glassy Sc₁₇.₇Si₁₂Al₇.₉O₆₂.₄ / ML-r²SCAN (remark: a learned potential made the glass) / formation energy: -3.30 eV atom⁻¹
glassy Ge₂₉.₅Ta₃.₃O₆₇.₂ / ML-r²SCAN (remark: a learned potential made the glass) / formation energy: -2.21 eV atom⁻¹
glassy Al₂₉Si₇.₆Ti₁.₅O₆₁.₈ / ML-r²SCAN (remark: a learned potential made the glass) / formation energy: -3.07 eV atom⁻¹
amorphous La63Si31Sr6 oxide / ML-r²SCAN (remark: a learned potential made the glass) / formation energy: -3.46 eV atom⁻¹
amorphous Sr71Al15Ge14 oxide / ML-r²SCAN (remark: a learned potential made the glass) / formation energy: -2.92 eV atom⁻¹
glassy AsSbSe (atomic ratio As:Sb:Se = 27:10:63) / ML-r2SCAN+D3 (remark: a learned potential made the glass) / formation energy: -0.05 eV atom⁻¹
glassy Si–Al–La–O–N (21.6 at.% Si, 9.9 at.% Al, 6.4 at.% La, 50.9 at.% O and 11.2 at.% N) / ML-r²SCAN (remark: a learned potential made the glass) / formation energy: -2.74 eV atom⁻¹
glassy GeAsS (atomic ratio Ge:As:S = 14:45:41) / ML-r2SCAN+D3 (remark: a learned potential made the glass) / formation energy: -0.06 eV atom⁻¹